Rough figures, taken from calculations and perturbed at random

Compound & Case & Method & Result \\
\hline
diamond cubic Si & first-neighbour pair formed by Zn at a site normally held by Si and a single Cr interstitial & approximate HSE06 & charge-conserving binding energy for Zn_Si(-2) + Cr_i(+1) → Zn_Si–Cr_i(-1) 0.6 eV \\
monoclinic ZrO2 & Ga occupying one Zr site paired with the Al_Zr substitutional defect at nearest-neighbour distance & approximate HSE06 & transition level for 0/-2 relative to the VBM 1.42 eV \\